Values estimated by a neural network for known or invented materials (not first-principles results):

92.3Ga2O3-7.7MgO glass (mol%); ML-r2SCAN+rVV10 (remark: a learned potential made the glass); formation energy -2.04 eV/atom